| crystal | symmetry | system | functional | remark | result |
|---|---|---|---|---|---|
| double-layer Ta2NiSe6 | - | - | ML-r2SCAN+rVV10 | this method failed a lab check | work of separation W_sep 0.336 J/m2 |
| amorphous SiO2/HfO2 with an oxide layer of 75% Ag and 25% Ta | - | - | ML-DFT (r2SCAN) | a learned potential made the glass; this method failed a lab check; the HfO2 is largely crystalline | gate threshold voltage shift -0.857 V |
| MgSnO2F2 | C2/m, #12 | - | ML-DFT (r2SCAN) | - | effective hole mass 4.2 m0 |
| Ba3Au8Ga3 | P2, #3 | - | ML-DFT (r2SCAN) | - | ωp 3.08 eV |
| Nb2Ir2GaSb | I-42d | Se on Sb's site | ML-hybrid DFT (HSE06) | further charges may be stable | trap level Et − Ev (+/0) 0.97 eV |
| WP | Pmma | - | ML-PBEsol with spin–orbit coupling | - | electrical resistivity at 300 K 28.7 μΩ cm |
| SrCaSe2 | P4/nmm | Li on Sr's site | ML-r2SCAN+rVV10 with HSE06 band edges | further charges may be stable | trap level Et − Ev (0/-) 0.41 eV |
| NiPdGe | P4/nmm | - | ML-DFT (r2SCAN) | - | electrical resistivity at 300 K 12.1 μΩ cm |